Approximate values from a learned model for materials that may not exist:

ML-r²SCAN+rVV10 with HSE06 band edges run on AgZnInTe₃ (silver zinc indium telluride) in Cm, indium vacancy defect (v_{In}), under the most favorable growth conditions for the defect (remark: further charges may be stable) finished: defect formation energy at mid-gap = 1.22 eV